These calculated values have been blurred a little, so none is exact.

At the approximate r2SCAN+rVV10 with HSE06 band edges level, the VBO (LaCuOS − Cu₃NbSe₄) for a LaCuOS (001) (P4/nmm)/Cu₃NbSe₄ (100) (P-43m) junction is 0.83 eV.
Checked the approximate r2SCAN+rVV10 with HSE06 band edges VBO (ZnSnP₂ − CdTe) for a ZnSnP₂ (110) (I-42d)/CdTe (110) (F-43m) junction and got 0.5 eV.
If approximate r2SCAN+rVV10 with HSE06 band edges is used for a CuInTe₂ (110) (I-42d)/CuBSe₂ (110) (I-42d) junction, the resulting VBO (CuInTe₂ − CuBSe₂) is 1.19 eV.
This section concerns P6322 CaTa4O11(10-12) on Pnnm OsAs2(001), whose VBO (CaTa₄O₁₁ − OsAs₂) in approximate r2SCAN+rVV10 with HSE06 band edges is about -3.6 eV.
Approximate r2SCAN+rVV10 with HSE06 band edges VBO (V₂O₅ − CdS) for P21/m V2O5(001) on P63mc CdS(10-10): -2.6 eV.
Method: approximate r2SCAN+rVV10 with HSE06 band edges; property: VBO (SiO₂ − CaPtF₆); structure: a SiO₂ (101) (P4₁2₁2)/CaPtF₆ (01-12) (R-3) junction; value: 0.20 eV.
